compound  symmetry  case  theory  remark  result
(310) orthorhombic yttrium titanium niobium oxide YTiNbO6 surface  Pna2_1  -  an ML model of the study of adsorption in HSE06 (starting from r2SCAN's structures)  -  adsorption energy E_ads of H2O calculated with the HSE06 hybrid functional -1.06 eV
TiRe–InP (110) interface  -  -  ML-DFT (r2SCAN)  -  specific interfacial energy 0.05 J m⁻²
cubic BrCo3N  Pm-3m  -  ML-DFT (PBEsol)  -  bulk resistivity at room temperature 57 uOhm cm
rhombohedral lithium neodymium sulfide LiNdS2  R-3m  -  ML-DFT (r2SCAN)  -  m_e* 0.50 m_0
orthorhombic francium potassium tin sulfide FrKSnS3  Cmmm  -  ML-r2SCAN+rVV10  -  hole effective mass 1.79 m_0
rhombohedral Ag2Cl5Li2RbSi4Sr8  R-3m  -  ML-r2SCAN+rVV10  -  formation energy per atom -1.30 eV per atom
orthorhombic Sr2Ta2O7 (010) covered by monoclinic TaSb2 (20-1)  -  -  ML-r2SCAN+rVV10 with HSE06 band edges  this method failed a lab check  n-SBH 1.29 eV
tetragonal titanium platinum bismuth antimonide Ti3Pt4Bi2Sb2  I-42m  at 300 K  ML-DFT (r2SCAN)  -  monoisotopic lattice thermal conductivity 9.2 W/(m·K)
amorphous SiO2/HfO2 gate stack with 75% Nd–25% Na oxide dipole layer  -  -  ML-DFT (r2SCAN)  a learned potential made the glass; this method failed a lab check; the HfO2 is largely crystalline  threshold voltage shift -0.927 V
amorphous SiO2/HfO2 gate stack with 75% Yb–25% Ag oxide dipole layer  -  -  ML-DFT (r2SCAN)  a learned potential made the glass; this method failed a lab check; the HfO2 is largely crystalline  threshold voltage shift -0.593 V
(201) orthorhombic strontium yttrium telluride Sr3YTe4 surface  Cmmm  -  ML-r2SCAN+rVV10  -  workfunction 2.45 eV
orthorhombic magnesium tin oxide MgSn2O5  Cmcm  interstitial oxygen  ML-r2SCAN with HSE06 band edges  further charges may be stable  (+1/0) donor level above the valence band 1.18 eV